# Machine-learning estimates for real and hypothetical materials

When trigonal NaAlCr₂O₈ (P3̄m1, No. 164) is calculated with ML-r2SCAN + SOC, the spin-splitting coefficient αVB is 0.0000 eV Å. When monoclinic Ca₃Eu₆Te₇O₃₃ (P2, No. 3) is calculated with ML-r2SCAN + SOC, the spin-splitting coefficient αVB is 0.0676 eV Å.